Machine-learning estimates, not calculations

{"compound": "monoclinic HfO2", "space_group": "P21/c", "system": "Nb on the Hf sublattice paired with substitutional Be on the Hf site at nearest-neighbour distance", "method": "ML-predicted HSE06", "charge-neutral pair binding energy [eV]": 2.86}
{"compound": "monoclinic ZrO2", "system": "Al on Zr's site next to Zn on Zr's site", "method": "ML-predicted HSE06", "charge-conserving binding energy for Al_Zr(0) + Zn_Zr(0) → Al_Zr–Zn_Zr(0) [eV]": 1.29}
{"compound": "β-Ga2O3", "system": "nearest-neighbor pair of substitutional Te on the O sublattice and Sn on the Ga site", "method": "estimated HSE06", "binding energy evaluated at the host's own trapped hole's level [eV]": -1.63}
{"compound": "4H-SiC", "system": "nearest-neighbour pair of the P_Si substitutional defect and a single Au atom replacing Si", "method": "ML-estimated HSE06", "complex binding energy for total charge -1 [eV]": 1.07}
{"compound": "wurtzite GaN", "system": "nearest-neighbor pair of Y replacing a Ga atom and Si substituting for Ga", "method": "estimated HSE06", "association energy for Si_Ga(+1) + Y_Ga(0) → Si_Ga–Y_Ga(+1) [eV]": 0.14}
{"compound": "theta-Al2O3", "system": "first-neighbour pair formed by Fe substituting for Al and the Na-on-Al substitution", "method": "surrogate HSE06", "neutral-state association energy [eV]": 0.85}
{"compound": "diamond cubic Si", "space_group": "Fd-3m", "system": "Pd occupying one Si site adjacent to an interstitial Na atom", "method": "ML-HSE06", "binding energy (positive if they attract) (Fermi level at the conduction band's bottom) [eV]": 0.78}
{"compound": "wurtzite ZnO", "system": "complex of an interstitial Zn atom and one Re atom in place of a host Zn atom at nearest-neighbour separation", "method": "ML-estimated HSE06", "fixed-charge binding energy for Re_Zn(+1) + Zn_i(+2) + e⁻ → Re_Zn–Zn_i(+2) [eV]": -0.11}
{"compound": "anatase TiO2", "system": "first-neighbour pair formed by the Al-on-Ti substitution and the P_Ti substitutional defect", "method": "estimated HSE06", "binding energy (attraction positive) for Al_Ti(+1) + P_Ti(+1) → Al_Ti–P_Ti(+2) [eV]": 0.44}
{"compound": "Cu2O", "space_group": "Pn-3m", "system": "Fe on Cu's site next to Li on Cu's site", "method": "ML-HSE06", "binding energy of the complex formed via Fe_Cu(0) + Li_Cu(0) → Fe_Cu–Li_Cu(0) [eV]": 0.09}
{"compound": "zinc-blende GaAs", "system": "Sn-on-Ga substitution and the Ni_i defect side by side", "method": "ML-HSE06", "pair binding energy (Sn_Ga(+1) + Ni_i(0) → Sn_Ga–Ni_i(+1)) [eV]": 0.04}
{"compound": "zinc-blende SiGe", "space_group": "F-43m", "system": "Al_Ge-Si_i pair, an ordered alloy", "method": "ML-HSE06", "binding energy (positive if they attract) (Al_Ge(-1) + Si_i(0) → Al_Ge–Si_i(-1)) [eV]": 0.44}